Properties predicted by machine learning for known or invented materials (not calculations).

ML-HSE06 gives CuMg7O8 (P4/mmm) a conduction-band effective mass of 1.34 m_0. ML-HSE06 + spin-orbit coupling predicts that the In0.1875Al0.8125As0.6875P0.3125/Si0.65625Ge0.34375 interface grown on GaAs(001) (remark: this method failed a lab check) has a hole barrier from In0.1875Al0.8125As0.6875P0.3125 into Si0.65625Ge0.34375 of -0.66 eV. ML-r2SCAN predicts that EuSc2Al6Ge8 (Pma2) has an E_form of -0.35 eV atom⁻¹. ML-r2SCAN with HSE06's shift predicts that amorphous B45Al36P19 oxide (remark: a learned potential made the glass; this method failed a lab check) has an estimated band gap energy by the Tauc method of 7.30 eV. ML-HSE06 predicts that Rb2ScGaCl6 (R-3) has an estimated energy gap of 3.80 eV. ML-r2SCAN predicts that Ba in Ti at 450 K has a GB segregation free energy of -0.65 eV. ML-r2SCAN gives La4Ge4O5N6 (P213) a B0 of 109 GPa. ML-RPBE predicts that the (10-10) surface of Hf9Mo4B (P63/mmc) has a DFT (RPBE) adsorption energy for N* of -2.92 eV.